A fitted model's guesses for possibly hypothetical materials

We ran ML-r2SCAN on Mn4Al4Zn6Ir5 in P4 and found that its modulus of rigidity is 72 GPa.

We ran ML-r2SCAN+rVV10 with HSE06 band edges on a rhombohedral TlSbTe2(11-20)/hexagonal MoTe2(0001) heterostructure and found that its VBM of TlSbTe2 relative to MoTe2 is 0.60 eV.

We ran ML-r2SCAN on tetragonal Ni2RuZnN (nickel ruthenium zinc nitride) in P4/mmm and found that its formation energy per atom is -0.05 eV/atom.

We ran ML-DD-RSH-CAM on C on O's site in Pd(SeO3)2 in P21/c (remark: further charges may be stable) and found that its ε(−1/0) − Ev is 2.88 eV.